Rough figures, taken from calculations and perturbed at random.

For the 3D migration barrier for vacancy-mediated P diffusion on the N sublattice in zinc blende BN (+1 charge state), the approximate DFT (r2SCAN) value is about 7.5 eV.
When N hopping between interstitial positions in tetragonal TiSrO₃ (-1 charge state) is treated with approximate hybrid DFT (HSE06), the 3D migration barrier is 1.32 eV.
Q: What is the approximate hybrid DFT (HSE06) 3D migration barrier for As migration by the interstitial mechanism in SnO2 (P42/mnm, rutile, charge +3) (remark: r2SCAN's barrier changed by -0.36 eV from the smaller supercell to the larger, so it may not be converged in the cell's size)? A: 1.60 eV.
For Cu hopping between interstitial positions in β-Ga₂O₃ (+1 charge state), the ΔEm ([0 1 0] direction) at the approximate DFT (r2SCAN) level of theory is 0.2 eV.
Approximate DFT (r2SCAN) | La hopping between interstitial positions in bixbyite Y₂O₃ (+3 charge state) | 3D migration barrier | about 1.87 eV
Using approximate hybrid DFT (HSE06), we find that the 3D migration barrier for La hopping between interstitial positions in zinc blende ZnS (+3 charge state) is about 0.46 eV.
For Al hopping between interstitial positions in zinc blende BN (+3 charge state), the 3D migration barrier expected from approximate DFT (r2SCAN) is 2.35 eV.
According to approximate DFT (r2SCAN), the ΔEm ([0 0 1] direction) for Pt hopping between interstitial positions in α-quartz SiO₂ (+2 charge state) equals about 0.9 eV.
The approximate hybrid DFT (HSE06) number for the 3D migration barrier of Pd hopping between interstitial positions in ZnTe (neutral) is 0.3 eV.
The approximate DFT (r2SCAN) result for the ΔEm ([1 0 0] direction) of C hopping between interstitial positions in ordered ferroelectric ZrHfO₄ (+4 charge state) is about 1.13 eV.
For the ΔEm for migration in the (0 0 1) plane for Al migration by the interstitial mechanism in SnO (P4/nmm, tetragonal, charge +3) (remark: The lowest form's or the saddle's largest moves, in the smaller cell and then in HSE06, add up to over 0.8 Å, so HSE06's value is less sure), the approximate DFT (r2SCAN) value is about 1.56 eV.
